Machine-learning estimates, not calculations

[ML-HSE] 4H-SiC, Bi–C defect pair (Bi_Si–C_i) (remark: shallow levels aren't counted): transition level above valence band (-1/-2) = 3.14 eV
[estimated HSE] beta-Ga2O3 (space group C2/m, No. 12), P–Li defect pair (P_O–Li_i) (remark: shallow levels aren't counted): transition level above valence band (+4/+2) = 1.47 eV